Estimated by a model fitted to DFT

surrogate r²SCAN+rVV10 predicts that cubic Na2S(110) on top of orthorhombic Ca3SiO(001) has an interfacial work of separation of 0.76 J m⁻². surrogate r²SCAN+rVV10 predicts that tetragonal PaAs2(001) on top of cubic LaPd3(100) has an interfacial work of separation of 3.18 J m⁻². surrogate r²SCAN+rVV10 predicts that P63/mmc La(0001) on P63/mmc Ru(0001) has an interfacial work of separation of 3.67 J m⁻². surrogate r²SCAN+rVV10 predicts that Pm-3m K3OI(110) on Ima2 Ca2Al2O5(010) has an interfacial work of separation of 0.38 J m⁻². surrogate r²SCAN+rVV10 predicts that tetragonal TmOI(001) on top of kesterite Cu2ZnSnS4(100) has an interfacial work of separation of 0.19 J m⁻². surrogate r²SCAN+rVV10 predicts that β-NaN3(01-12) on top of orthorhombic SrBi2Ta2O9(100) has an interfacial work of separation of 0.66 J m⁻². surrogate r²SCAN+rVV10 gives P2/c MgWO4(010) on F-43m BP(110) an interfacial work of separation of 0.42 J m⁻². surrogate r²SCAN+rVV10 gives tetragonal Ni3P(100) on top of monoclinic CuAl(001) an interfacial work of separation of 3.37 J m⁻². surrogate r²SCAN+rVV10 predicts that P6222 TaGe2(10-11) on P6/mmm SrAg5(11-21) has an interfacial work of separation of 1.86 J m⁻². surrogate r²SCAN+rVV10 gives Pm-3m KTaO3(110) on Cmcm TlI(001) an interfacial work of separation of 0.52 J m⁻². surrogate r²SCAN+rVV10 gives cubic ZrN(100) on top of chalcopyrite ZnSnSb2(100) (remark: this method failed a lab check: work of separation) an interfacial work of separation of 0.95 J m⁻². surrogate r²SCAN+rVV10 gives cubic BaSe(100) on top of spinel MgSc2S4(100) an interfacial work of separation of 0.42 J m⁻².